ML estimates (not simulated directly).

Crystal & Space group & Case & Theory & Remark & Result \\
\hline
β-(In₀.₁₂₅Ga₀.₈₇₅)₂O₃/β-(Al₀.₇₅In₀.₂₅)₂O₃ heterojunction, coherently strained to (001)-oriented β-Al₀.₇₅Ga₁.₂₅O₃ & - & - & an ML model of a dielectric-dependent hybrid + spin-orbit coupling & this method failed a lab check & hole barrier from the first layer into the second 0.25 eV \\
Lu₅CN₄ & P4/nmm & (0 0 1) surface plane & ML-DFT-r2SCAN & - & work function 3.75 eV \\
Pb₂Pa₂O₇ & P1 & - & ML-r2SCAN+D4 & without LO-TO splitting & highest zone-center phonon 715 cm-1 \\
amorphous Ge83Ti8Hf6Te3 oxide & - & - & ML-r2SCAN with HSE06's shift & a learned potential made the glass; this method failed a lab check & predicted Tauc gap 4.89 eV \\